Pbcm CaNb2O4(011) on R-3c AlF3(01-12)
functional: ML-r2SCAN+rVV10
interface dipole barrier: -1.80 eV

SrZn2P2(0001) on BiCuS2(001)
functional: ML-r2SCAN+rVV10
interface dipole barrier: -0.09 eV

KCl(100) on FeS2(100)
functional: ML-r2SCAN+rVV10
interface dipole barrier: -0.88 eV

I-42m Cu2CdSiTe4(110) on Fd-3m CoAl2O4(110)
functional: ML-r2SCAN+rVV10
interface dipole barrier: -0.05 eV

BaSnO3(110) on Bi2O2Se(103)
functional: ML-r2SCAN+rVV10
interface dipole barrier: 0.17 eV

Ar(100) on Ba3TiS5(001)
functional: ML-r2SCAN+rVV10
interface dipole barrier: -0.30 eV

Xe(110) on LaOF(101)
functional: ML-r2SCAN+rVV10
interface dipole barrier: -0.31 eV

Pm-3m YAg(110) on P42/nmc HfO2(100)
functional: ML-r2SCAN+rVV10
interface dipole barrier: 1.11 eV